A fitted model's guesses for known or invented materials (not simulated directly)

With ML-r2SCAN+rVV10, we obtain for an In(101) contact to ML HfSe$_{2}$ an unrelaxed work of adhesion of 0.48 J/m².